Surrogate-model predictions (not simulated directly):

At the ML-r2SCAN+rVV10 level, amorphous B–Si–K–O (23.4 at.% B, 12.7 at.% Si, 2.3 at.% K and 61.6 at.% O) (remark: a learned potential made the glass) shows a formation energy E_f of -2.69 eV/atom.

At the ML-r2SCAN level, amorphous Ta–Ti–O (22 at.% Ta, 7.7 at.% Ti and 70.3 at.% O) (remark: a learned potential made the glass) shows a static relative permittivity of 21.3.

According to ML-PBEsol, Ba10CuRu4O20 (I4/m) has a bulk resistivity at room temperature of 157 micro-ohm cm.

At the ML-HSE06 level, ordered Sr3Sb4Se1.5S7.5 (C2/m, no. 12) shows an estimated VBM–CBM gap of 1.35 eV.

According to ML-r2SCAN, Bi1 N3 (P2/m, no. 10) has an incompressibility of 36.5 GPa.

According to ML-r2SCAN, a crystalline W3ZrN4 gate on a-ZrO2 (remark: a learned potential made the glass) has a work of separation with slabs frozen at the interface geometry of 1.60 J/m^2.

At the ML-r2SCAN+rVV10 level, the NiSb2(101) (Pnnm)/TeO2(110) (P41212) interface (remark: this method failed a lab check) shows a work per unit area to separate the interface into two free surfaces of 0.46 J/m^2.

According to ML-r2SCAN, Er1 P2 Ru2 (I4/mmm, no. 139) has a plasma frequency ω_p of 4.40 eV.

According to ML-r2SCAN+rVV10, KAlAs2S5 (P1) has an incompressibility of 21.1 GPa.

At the ML-r2SCAN level, a neutral O monovacancy in At4 Ni7 O19 (P-1, no. 2) (O-rich growth conditions) shows an E_f of 0.61 eV.

According to ML-r2SCAN+rVV10 with HSE06 band edges, a MoP(0001) (P-6m2)/LiF(100) (Fm-3m) stack (remark: this method failed a lab check) has an n-type SBH of 4.86 eV.

At the ML-r2SCAN level, the (011) facet of Cu4 Sm3 Tl4 (Immm, no. 71) shows a workfunction of 3.65 eV.